Task: estimate the ML-HSE06 on a learned potential's paths result for Se hopping between interstitial positions in Hg2CdTeSe2 (space group Cmc21, orthorhombic) (path: the easiest).
Answer: migration barrier 0.27 eV

Task: estimate the ML-r²SCAN result for Mn2AuN (space group Pmmn, orthorhombic).
Answer: plasma frequency 2.76 eV